Machine-learning estimates, not calculations

Compound & Space group & System & Method & Remark & (8+/7+) level relative to the valence band maximum [eV] \\
\hline
HfZrO4 & Pc & I on O's site next to Si on Hf's site, an ordered alloy & surrogate HSE06 hybrid DFT & shallow levels aren't counted & 0.15 \\